Compound, Method, Remark, Result
amorphous Co50W33Nb17, ML-r²SCAN, a learned potential made the glass; the modulus is about 15% above a fully relaxed glass's, Young's modulus 176 GPa
amorphous GeO2-Al2O3 (molar ratio 86.4:13.6), ML-r²SCAN with HSE06's shift, a learned potential made the glass; this method failed a lab check, estimated Tauc gap 4.6 eV